Estimated by a model fitted to DFT

formula; theory; remark; W_sep [J/m^2]
YMg(100) (Pm-3m)/YSi2(001) (I4_1/amd) interface; surrogate r2SCAN+rVV10; -; 2.8
P-3m1 Sm2O2S(0001) on Pnma SrGd2O4(001); surrogate r2SCAN+rVV10; -; 1.24
HfTe3(001) (P2_1/m)/InS(010) (Pnnm) interface; surrogate r2SCAN+rVV10; this method failed a lab check: work of separation; 0.28
Pb(110) (Fm-3m)/Mo5Ge3(110) (I4/mcm) interface; surrogate r2SCAN+rVV10; -; 1.99
Ce2N2Se(01-11) (P-3m1)/MgTe(11-20) (P6_3mc) interface; surrogate r2SCAN+rVV10; -; 0.57
Ti(0001) in contact with ilmenite-type MgTiO3(10−14); surrogate r2SCAN+rVV10; this method failed a lab check: a work of adhesion's change between two substrates; 2.43
Zr9S2(001) (I4_1/amd)/BaTe(100) (Fm-3m) interface; surrogate r2SCAN+rVV10; this method failed a lab check: work of separation; 1.16
YSi2(001) (I4_1/amd)/BaNb4O6(001) (P4/mmm) interface; surrogate r2SCAN+rVV10; -; 1
HfB2(0001) (P6/mmm)/Co2MnSi(111) (Fm-3m) interface; surrogate r2SCAN+rVV10; -; 5.09
MnAl(001) (P4/mmm)/NaBr(100) (Fm-3m) interface; surrogate r2SCAN+rVV10; this method failed a lab check: work of separation; 0.51
TaTe2(20-1) (C2/m)/CuS(0001) (P6_3/mmc) interface; surrogate r2SCAN+rVV10; -; 0.94
ZrRu(100) (Pm-3m)/Nb5Se4(110) (I4/m) interface; surrogate r2SCAN+rVV10; -; 2.68
SnSe(100) (Pnma)/InGaSb2(112) (P-4m2) [zincblende (110)] interface; surrogate r2SCAN+rVV10; -; 0.29
TiSi2(021) (Cmcm)/CuInTe2(110) (I-42d) interface; surrogate r2SCAN+rVV10; this method failed a lab check: work of separation; 0.9
Pnnm CuSe2(001) on Cmcm YGe(001); surrogate r2SCAN+rVV10; -; 2.21
Dy(0001) (P6_3/mmc)/RbDyO2(0001) (R-3m) interface; surrogate r2SCAN+rVV10; this method failed a lab check: work of separation; 0.42
I4/mcm Mo5Si3(100) on P4/nmm BaHCl(001); surrogate r2SCAN+rVV10; this method failed a lab check: work of separation; 0.77
NiSb(10-11) (P6_3/mmc)/LaPt2(100) (Fd-3m) interface; surrogate r2SCAN+rVV10; -; 2.61
Hf2Si(101) (I4/mcm)/Ba2OTe(001) (P4/nmm) interface; surrogate r2SCAN+rVV10; this method failed a lab check: work of separation; 0.9
CuAl(001) (C2/m)/Ni(100) (Fm-3m) interface; surrogate r2SCAN+rVV10; -; 3.99
Zr9S2(001) (I4_1/amd)/V3Sn(100) (Pm-3n) interface; surrogate r2SCAN+rVV10; -; 3.86
Cu(001) on Sn-ended CaSnO3(010) (orthorhombic perovskite structure); surrogate r2SCAN+rVV10; this method failed a lab check: a work of adhesion's change between two substrates; 1.71
ZrC(100) (Fm-3m)/Ti5Te4(100) (I4/m) interface; surrogate r2SCAN+rVV10; -; 0.63
PrB6(111) (Pm-3m)/Ti2GaC(0001) (P6_3/mmc) interface; surrogate r2SCAN+rVV10; -; 3.89